Machine-learning estimates, not calculations

[surrogate HSE06] bixbyite In2O3, Br_O-Be_i pair: binding energy for Br_O(+1) + Be_i(+2) → Br_O–Be_i(+3) = -0.67 eV
[estimated HSE06] HfZrO4 (space group Pc), Sc on Hf's site next to interstitial Be, an ordered alloy: binding energy with the Fermi level at mid-gap = 0.72 eV